* TaSe5P (space group P4/n): ML-r2SCAN electron effective mass 0.76 m0
* RuMn2Ba3O9 (space group C2/m): ML-r2SCAN+U electron effective mass 6.3 m0
* FrICl2 (space group P-6m2): ML-r2SCAN+rVV10 electron effective mass 0.90 m0
* RhTiNa2O4 (space group P2/c): ML-r2SCAN electron effective mass 3.7 m0
* BaSe2N2F14 (space group Cm): ML-r2SCAN+rVV10 electron effective mass 6.3 m0
* aluminium tantalate (AlTaO4) (space group Pnc2): ML-r2SCAN electron effective mass 2.10 m0
* Na2Ge3SnP4 (space group P-1): ML-r2SCAN electron effective mass 0.43 m0
* AlAsBr2 (space group P3m1): ML-r2SCAN+rVV10 electron effective mass 0.42 m0
* PdTeO3 (space group P2_1/m): ML-r2SCAN electron effective mass 1.32 m0
* potassium tantalum fluoride (K2TaF7) (space group C2/c): ML-r2SCAN electron effective mass 24.3 m0
* Ag3(PO4)2 (space group P21/c): ML-r2SCAN electron effective mass 2.72 m0
* Sn3Cu2O8 (space group P4_332): ML-r2SCAN, without spin-orbit coupling, over all directions electron effective mass 4.0 m0
* AgYP2S6 (space group P-31c): ML-r2SCAN+rVV10 electron effective mass 1.61 m0
* GeV2Br6 (space group C2/m): ML-r2SCAN+U+rVV10 electron effective mass 1.10 m0
* Mn4H12I4FeN (space group P1): ML-r2SCAN+rVV10 electron effective mass 9.4 m0
* trilithium hexafluoroaluminate (Li3AlF6) (space group R-3c): ML-r2SCAN+U electron effective mass 0.66 m0
* La2ZnSrSe5 (space group Cmc21): ML-r2SCAN+rVV10 electron effective mass 0.53 m0
* LaCs3Br6 (space group C2/c): ML-r2SCAN+rVV10 electron effective mass 23.8 m0
* TaTiBi3O9 (space group P2_1): ML-r2SCAN+U electron effective mass 1.30 m0
* Cs2CdMnCl6 (space group Fm-3m): ML-r2SCAN+rVV10 electron effective mass 0.36 m0
* AgFeO4Se (space group P1): ML-r2SCAN+U electron effective mass 14.0 m0
* NpAgSe2 (space group P2_1/c): ML-r2SCAN electron effective mass 0.35 m0
* LiAl5O2N4 (space group Pmc21): ML-r2SCAN electron effective mass 0.42 m0
* CrCeAsO6 (space group C2): ML-r2SCAN electron effective mass 20.3 m0
* SrScO4B (space group Pnma): ML-r2SCAN electron effective mass 2.54 m0
* NaMnNbO4 (space group Pnma): ML-r2SCAN+U electron effective mass 2.44 m0
* C6H3CsN2O6 (space group P-1): ML-r2SCAN+rVV10 electron effective mass 6.9 m0
* InVAs2O8F2 (space group P-1): ML-r2SCAN+U electron effective mass 5.6 m0
* LuRbPo2 (space group R-3m): ML-r2SCAN+rVV10 electron effective mass 0.44 m0
* Li2W2O7 (space group C2/c): ML-r2SCAN electron effective mass 5.7 m0
* RbReCu2Cl4 (space group I222): ML-r2SCAN+rVV10 electron effective mass 4.8 m0
* C12H14CdI2N2 (space group C2/c): ML-r2SCAN+rVV10 electron effective mass 3.9 m0